Compound & Theory & Remark & Young's modulus [GPa] \\
\hline
amorphous Al51Ti36Sc13 oxide & ML-r2SCAN+rVV10 & a learned potential made the glass & 141 \\
amorphous Al90Ge10 oxynitride with 42% N & ML-r2SCAN+rVV10 & a learned potential made the glass & 188 \\